ML estimates (not first-principles results).

With ML-HSE06, we obtain for SrB2O3F2 (space group P31m) an index of refraction of 1.560. Calculations on Lu3Zn3O (space group Fd-3m) with ML-r2SCAN yield a mean imaginary part of the interband dielectric function from 800 to 2500 nm of 35.8.